Estimates for ideal, clean interfaces

## C2/m CoGe (100) grown on Pnma ScAlO3 (100)
ML-predicted r2SCAN+rVV10 results
remark: this method failed a lab check: work of separation
work per unit area to separate the interface into two free surfaces: 1.4 J/m²

## Fm-3m Mg2Ge (110) grown on Pnma LaFeO3 (100)
ML-predicted r2SCAN+rVV10 results
work per unit area to separate the interface into two free surfaces: 1.7 J/m²

## TiAl(101) on NaTaO3(001) (orthorhombic perovskite structure)
ML-predicted r2SCAN+rVV10 results
remark: this method failed a lab check: a work of adhesion's change between two substrates
reversible work per unit area to separate the interface into two free surfaces: 1.8 J/m²

## CaWO4 (001) covered by In (101)
ML-predicted r2SCAN+rVV10 results
remark: this method failed a lab check: a work of adhesion's change between two substrates
reversible work per unit area to separate the interface into two free surfaces: 0.4 J/m²